Estimates for ideal, clean interfaces

ML-predicted r2SCAN+rVV10 run on hexagonal WS2(0001) covered by tetragonal MoB(001) (remark: this method failed a lab check: work of separation) finished: ideal work of separation = 0.56 J m⁻²
ML-predicted r2SCAN+rVV10 run on orthorhombic CsCuO(010) covered by 3R-CuCrO2(1-102) finished: ideal work of separation = 0.63 J m⁻²
ML-predicted r2SCAN+rVV10 run on orthorhombic perovskite GdGaO3(110) covered by hexagonal Mg(0001) (remark: this method failed a lab check: work of separation) finished: ideal work of separation = 1.19 J m⁻²
ML-predicted r2SCAN+rVV10 run on rhombohedral KSmS2(10-14) covered by tetragonal ZrSiSe(001) (remark: this method failed a lab check: work of separation) finished: ideal work of separation = 0.31 J m⁻²
ML-predicted r2SCAN+rVV10 run on Im-3m Mo(100) on P63/mmc TiSe(10-10) finished: ideal work of separation = 3.13 J m⁻²
ML-predicted r2SCAN+rVV10 run on C15 PrPt2(100) covered by cubic BaMoO3(100) finished: ideal work of separation = 2.89 J m⁻²
ML-predicted r2SCAN+rVV10 run on monoclinic Nb6C5(021) covered by orthorhombic MoGe2(101) finished: ideal work of separation = 2.87 J m⁻²
ML-predicted r2SCAN+rVV10 run on Re(0001) on La-ended La2SiO5(010) (X1 oxyorthosilicate structure) (remark: this method failed a lab check: a work of adhesion's change between two substrates) finished: ideal work of separation = 1.19 J m⁻²
ML-predicted r2SCAN+rVV10 run on hexagonal HfB2(10-11) covered by body-centered cubic Na(110) finished: ideal work of separation = 1.41 J m⁻²
ML-predicted r2SCAN+rVV10 run on ε-ZnO2H2(001) covered by tetragonal BaS3(001) finished: ideal work of separation = 0.8 J m⁻²
ML-predicted r2SCAN+rVV10 run on orthorhombic HfSi(110) covered by hexagonal WC(10-11) finished: ideal work of separation = 3.57 J m⁻²
ML-predicted r2SCAN+rVV10 run on t-ZrO2(001) covered by trigonal Er2O2Se(01-11) finished: ideal work of separation = 1.26 J m⁻²